formula; functional; remark; effective work function [eV]
a-HfSiO₄/crystalline PtTa interface, with 2 interfacial O atoms per nm²; ML-DFT-r2SCAN; "a learned potential made the glass; this method failed a lab check"; 4.7
Cr3Mn on amorphous HfO2; ML-DFT-r2SCAN; "a learned potential made the glass; this method failed a lab check"; 3.9
Al3Co on amorphous ZrO2; ML-DFT-r2SCAN; "a learned potential made the glass; this method failed a lab check"; 3.6
a-ZrO₂/CuPt interface; ML-DFT-r2SCAN; "a learned potential made the glass; this method failed a lab check"; 4.7
a-Al₂O₃/CuBa interface; ML-DFT-r2SCAN; "a learned potential made the glass; this method failed a lab check"; 3.3
crystalline FeRuN2 on amorphous ZrO2 with 2 O/nm² between them; ML-DFT-r2SCAN; "a learned potential made the glass; this method failed a lab check"; 4.6
Al3V on amorphous ZrO2; ML-DFT-r2SCAN; "a learned potential made the glass; this method failed a lab check"; 3.7
a-SiO₂/AuNi interface; ML-DFT-r2SCAN; "a learned potential made the glass; this method failed a lab check"; 4.7
a-HfO₂/La₃Cd interface; ML-DFT-r2SCAN; "a learned potential made the glass; this method failed a lab check"; 3.3
a-HfO₂/crystalline W₃Ti interface; ML-DFT-r2SCAN; "a learned potential made the glass; this method failed a lab check"; 3.9
BiZr on amorphous HfSiO4; ML-DFT-r2SCAN; "a learned potential made the glass; this method failed a lab check"; 4.2
GaY on amorphous SiO2; ML-DFT-r2SCAN; "a learned potential made the glass; this method failed a lab check"; 3.3
a-Al₂O₃/crystalline Zr₃Sc interface; ML-DFT-r2SCAN; "a learned potential made the glass; this method failed a lab check"; 3.5
a-SiO₂/GaIn interface; ML-DFT-r2SCAN; "a learned potential made the glass; this method failed a lab check"; 4.0
a-HfSiO₄/NbPt interface; ML-DFT-r2SCAN; "a learned potential made the glass; this method failed a lab check"; 4.4
a-Al₂O₃/Cu₃Sb interface; ML-DFT-r2SCAN; "a learned potential made the glass; this method failed a lab check"; 4.4